Q: What does ML-r²SCAN give for La4ZnGa3 (space group Pmm2, no. 25)?
A: The plasma energy is 2.21 eV.

Q: What does ML-r²SCAN give for SrLa5Nb6 (space group Immm, no. 71)?
A: The plasma energy is 2.88 eV.